At the ML-r2SCAN+rVV10 with HSE06 band edges level, an Au(111) contact to 1L BiOBr (remark: this method failed a lab check) shows an n-type barrier height of -0.1 eV. According to ML-r2SCAN with HSE06 band edges, the ScPd3/Ge(110) interface (remark: this method failed a lab check) has an n-type barrier height of 0.5 eV. At the ML-RPBE level, the GaSb3O9(201) surface in Cmme, No. 67 shows an adsorption energy of atomic hydrogen at the GGA-RPBE level of -1.4 eV. At the ML-DFT (r2SCAN) level, Sr2YAu4In3 in P-4m2 shows an estimated band-gap energy of 0.0 eV. According to ML-r2SCAN with hybrid band edges, the Be0.6Zr0.4O1.4/1L WS2 interface (remark: a learned potential made the glass; this method failed a lab check) has a CBM of Be0.6Zr0.4O1.4 relative to WS2 of 2.2 eV. At the ML-r2SCAN+rVV10 level, the C5H7FO4(021) surface in P2_1/c, No. 14 shows an IP of 6.7 eV. At the ML-DFT (r2SCAN) level, the (10-10) surface of Ba3Mg2 in P-3m1 shows a γ_surf of 0.4 J/m^2. According to ML-r2SCAN+rVV10, Ca3BP3 in Pnma, No. 62 has an effective mass of electrons of 0.7 m0.